According to ML-HSE06, GaSO3Cl2F (P1, triclinic) has a predicted band-gap energy of 6.17 eV.